# Machine-learning estimates for real and hypothetical materials (not first-principles results)

Calculations on Ag11ScV12F72 in C2/m, #12 with ML-r2SCAN meta-GGA yield a saturation magnetic polarisation J_s of 0.016 T.